Surrogate-model predictions

1. film of Si2N2O (110) on NaAlF4 (010): ML-predicted r2SCAN+rVV10 work of separation (WoS) 0.9 J m-2
2. film of hexagonal NbN (10-10) on FeAl6 (111): ML-predicted r2SCAN+rVV10 work of separation (WoS) 2.1 J m-2
3. film of Ti5Te4 (100) on tetragonal HfO2 (100): ML-predicted r2SCAN+rVV10 (remark: this method failed a lab check: work of separation) work of separation (WoS) 0.8 J m-2
4. film of PtAl (110) on Mg (10-10): ML-predicted r2SCAN+rVV10 work of separation (WoS) 2.8 J m-2
5. P-6m2 WC(10-11) on Fm-3m Ir(100): ML-predicted r2SCAN+rVV10 work of separation (WoS) 6.1 J m-2
6. film of RuTe2 (110) on CdZnTe2 (100) [zincblende (110)]: ML-predicted r2SCAN+rVV10 work of separation (WoS) 0.8 J m-2
7. film of Li (110) on V3B2 (201): ML-predicted r2SCAN+rVV10 work of separation (WoS) 2.2 J m-2
8. Pm-3m BaMoO3(100) on I-43m Ca4Al6O13(100): ML-predicted r2SCAN+rVV10 (remark: this method failed a lab check: work of separation) work of separation (WoS) 1.4 J m-2
9. film of GaSb (100) on RbCaF3 (110): ML-predicted r2SCAN+rVV10 work of separation (WoS) 0.5 J m-2
10. film of ZrNi3 (0001) on c-BN (111)B: ML-predicted r2SCAN+rVV10 (remark: this method failed a lab check: work of separation) work of separation (WoS) 4.1 J m-2
11. CaMoO4 (112)/Ca (001) interface: ML-predicted r2SCAN+rVV10 (remark: this method failed a lab check: a work of adhesion's change between two substrates) interfacial cleavage energy 1.6 J m-2
12. film of TiN (100) on Pd3B (001): ML-predicted r2SCAN+rVV10 work of separation (WoS) 2.1 J m-2